Sr3Sn3PPd14Rh6 (space group P-6m2) / ML-r²SCAN / energy of the lowest plasmon mode 11.4 eV
Ti8InSn3Bi3Rh3 (space group P222_1) / ML-r²SCAN / energy of the lowest plasmon mode 15.7 eV
Y-Pd-Cu compound YPd2Cu (space group P4/mmm) / ML-r²SCAN / energy of the lowest plasmon mode 10.9 eV
Ti-Nb-Mo compound TiNb6Mo2 (space group C2/m) / ML-r²SCAN / energy of the lowest plasmon mode 10.5 eV
Al-V-Ga-Pd compound Al8V8GaPd3 (space group P4/mmm) / ML-r²SCAN / energy of the lowest plasmon mode 17.8 eV
In-Li-Ga compound InLiGa (space group I4/mmm) / ML-r²SCAN / energy of the lowest plasmon mode 12.2 eV
Ni3CuAg2 (space group P-3m1) / ML-r²SCAN / energy of the lowest plasmon mode 9.1 eV
Sr3SbAl3Si2 (space group P-62m) / ML-r²SCAN / energy of the lowest plasmon mode 13.1 eV
Y-Ni-Co compound YNi6Co6 (space group Immm) / ML-r²SCAN / energy of the lowest plasmon mode 10.6 eV
LaSVO (space group P4/nmm) / ML-r²SCAN / energy of the lowest plasmon mode 9.2 eV
SmSiTe (space group Pc) / ML-r²SCAN / energy of the lowest plasmon mode 15.8 eV
Zr12Te4OsRh (space group P-62m) / ML-r²SCAN / energy of the lowest plasmon mode 17.9 eV
La-Ni-Cu compound LaNi3Cu2 (space group Cmmm) / ML-r²SCAN / energy of the lowest plasmon mode 10.3 eV
SrCuAgSn2 (space group I-4m2) / ML-r²SCAN / energy of the lowest plasmon mode 11.9 eV
Mg5PdTe4 (space group C2/m) / ML-r²SCAN+rVV10 / energy of the lowest plasmon mode 14.4 eV
Nd-Ni-In compound Nd2Ni2In (space group P4/mbm) / ML-r²SCAN / energy of the lowest plasmon mode 12.7 eV